formula; space group; case; functional; C_V [MJ/(m³ K)]
Ba2Si5N8; Cc; 300 K; ML-r²SCAN; 2.02
Na2SrMgP2O8; P-3; 300 K; ML-r²SCAN; 2.47
Rb2CaZn2O4; C2/m; at 300 K; ML-r²SCAN; 2.19
Mg2ZnN2; Fmmm; at 300 K; ML-r²SCAN; 2.53
WZn2MgO6; P21/c; 300 K; ML-r²SCAN; 3.01
TbCu3GeS4; P1; at 300 K; ML-r2SCAN+rVV10; 2.06
LaAgSn; F-43m; at 300 K; ML-r²SCAN; 1.44
CdCu2O4; I41/a; 300 K; ML-r²SCAN; 2.97
Mn2Bi3O7; Cm; 300 K; ML-r2SCAN+U; 2.42
Al2Sc2As2O9; Pbam; 300 K; ML-r²SCAN; 2.44
PaSr2Cs3O6; C2/m; 300 K; ML-r²SCAN; 1.83
TaInBa4O8; Cmmm; 300 K; ML-r2SCAN+U; 2.13